Predictions of a model fitted to DFT:

crystal	space group	method	intraband plasma frequency [eV]
Nb6Sb3Pd10Rh5	P4_2/nmc	ML-DFT (r2SCAN)	2.8
Sr2Zr3Sn5Au7	C2	ML-DFT (r2SCAN)	1.9
Rh2GaB2	I4/mmm	ML-DFT (r2SCAN)	4.5
LiMnCo3Si4Ru3	Cmcm	ML-DFT (r2SCAN)	3.0
Al3Sn2	Immm	ML-DFT (r2SCAN)	9.3
SrGa2Al2	I4/mmm	ML-DFT (r2SCAN)	4.5
LaBe2Ag4	P4_2/mnm	ML-DFT (r2SCAN)	4.1
Fe7Ge	R-3m	ML-DFT (r2SCAN)	4.8
PdBi3	Im-3	ML-DFT (r2SCAN)	3.9
NiIr2O5	Cmc2_1	ML-r2SCAN+U	1.6
MgTi2Pt2	P4/mbm	ML-DFT (r2SCAN)	3.3
La2TaZn7GaCu5	I-4m2	ML-DFT (r2SCAN)	3.2
Zr14Mn5Cu28Pd21Rh2	Pmmn	ML-DFT (r2SCAN)	2.5
V12ZnSn3	Pnma	ML-DFT (r2SCAN)	1.3
Ga2CuAl5	P4/mmm	ML-DFT (r2SCAN)	9.6
Fe8Co3Pd3Pt3	P-1	ML-DFT (r2SCAN)	5.0
Sr2YCo2O7	P2_1/m	ML-r2SCAN+U	1.9
Sc4CuBa2Zn	R-3m	ML-DFT (r2SCAN)	2.3
Ge3Sb5As2Au25	P1	ML-DFT (r2SCAN)	3.5
Sc13Fe7Co2Sn	R3m	ML-DFT (r2SCAN)	1.5
La3Cu8Sn	P3m1	ML-DFT (r2SCAN)	2.5
Al3V2Mo	Cmmm	ML-DFT (r2SCAN)	2.9
PuZnAsO	P-4m2	ML-DFT (r2SCAN)	0.3
Zr6RhSn	R-3	ML-DFT (r2SCAN)	2.8